Estimated by a model fitted to DFT

zinc-blende GaAs in F-43m, iron on the gallium site next to a Nb_Ga substitution | estimated HSE06 (remark: shallow levels aren't counted) | location of ε(+1/0) above the valence band edge 0.62 eV
TiSi2 in Fddd, Re_Ti bound to a nearest-neighbour Ti vacancy, C54 | ML-predicted r2SCAN | migration barrier 4.53 eV
bixbyite In2O3 in Ia-3, Ta substituting for In next to Ti occupying one In site | ML-estimated HSE06 | binding energy (positive if they attract) (Fermi level at mid-gap) -0.51 eV
MgO in Fm-3m, Li_Mg substitutional defect and a single Zn atom replacing Mg side by side | ML-HSE06 (remark: shallow levels aren't counted) | +1/0 level relative to the VBM 0.42 eV
bulk 2H-MoS2, Ag on Mo's site next to Sn on Mo's site | estimated HSE06 | binding energy of the pair in charge state 0 0.35 eV
β-Ga2O3 in C2/m, fluorine in place of one oxygen atom paired with a beryllium atom at an interstitial site | ML-predicted HSE06 (remark: shallow levels aren't counted) | +3/+1 thermodynamic level (from VBM) 3.56 eV
zinc-blende GaSb, substitutional Ta on the Ga sublattice next to Te replacing a Sb atom | ML-estimated HSE06 | complex binding energy for total charge +1 0.2 eV
zinc-blende InP, Cd_In-K_i pair | surrogate HSE06 | E_B (neutral) 1.8 eV
LiTaO3 in R3c, interstitial Mn atom with charge +3, rhombohedral | ML-predicted r2SCAN | energy barrier for diffusion (excluding formation) 1.77 eV
alpha-Al2O3 in R-3c, interstitial Cu as a nearest neighbour of I occupying one O site | estimated HSE06 | pair binding energy for a Fermi level at the conduction band's bottom 0.85 eV
baddeleyite-type HfO2, Be_i-Li_i complex | ML-estimated HSE06 (remark: shallow levels aren't counted) | +3/+1 thermodynamic level (from VBM) 4.07 eV
2H-WSe2 in P63/mmc, Cd_W-F_Se complex | estimated HSE06 | charge-conserving binding energy for Cd_W(-2) + F_Se(+1) → Cd_W–F_Se(-1) 1.91 eV
anatase (TiO2), Nb on the Ti site next to a S_O substitution | estimated HSE06 | pair binding energy (Nb_Ti(+1) + S_O(+7) → Nb_Ti–S_O(+8)) -0.68 eV
4H-SiC, vanadium atom occupying a Si lattice site adjacent to Cu at an interstitial site | ML-HSE06 hybrid DFT | complex binding energy for neutral pair from neutral constituents (positive if bound) 2.05 eV
litharge-type SnO, interstitial Pt atoms, q = +2 | ML-estimated r2SCAN | diffusion barrier 1.11 eV
Hf0.5Zr0.5O2 in hafnia's polar orthorhombic form, with Hf and Zr in alternate (001) planes, B on Zr's site next to Si on Hf's site | estimated HSE06 (remark: shallow levels aren't counted) | -3/-4 charge-state transition energy above the VBM 5.53 eV
BN in F-43m, Co at an interstitial site immediately neighbouring S substituting for N | estimated HSE06 | binding energy (attraction positive) for S_N(+1) + Co_i(+1) → S_N–Co_i(+2) -1.12 eV
wurtzite BeO, Be monovacancy next to Sb occupying one Be site | ML-HSE06 | binding energy when E_F lies at the conduction band's bottom -1.78 eV
garnet Y3Al5O12, W_int with charge +6 | surrogate r2SCAN | migration barrier 2 eV
sinoite (Si2N2O), O_i defect directly beside the Si monovacancy | ML-HSE06 | binding energy (positive if they attract) (v_Si(+1) + O_i(+1) → v_Si–O_i(+2)) 2.73 eV
alpha-quartz SiO2 in P3221, nearest-neighbour configuration of an extra C atom between lattice sites and one Mg atom in place of a host Si atom | estimated HSE06 | binding energy associated with Mg_Si(-2) + C_i(-2) → Mg_Si–C_i(-4) -2.1 eV
wurtzite GaN, C substituting for Ga next to an extra, interstitial Li atom | estimated HSE06 | charge-neutral pair binding energy 0.95 eV
beta-Si3N4 in P63/m, Hf_Si-P_Si pair | ML-estimated HSE06 (remark: shallow levels aren't counted) | location of ε(-1/-2) above the valence band edge 4.86 eV
LaAlO3, mobile interstitial Ta carrying total charge +2, rhombohedral | ML-r2SCAN | migration barrier 1.86 eV